Machine-learning estimates, not calculations

1. baddeleyite-type HfO2, K interstitial defect next to C incorporated on the O sublattice: ML-HSE06 hybrid DFT binding energy of the complex for C_O^2- + K_i^+ ⇌ (C_O-K_i)^- (> 0 is attractive) 0.8 eV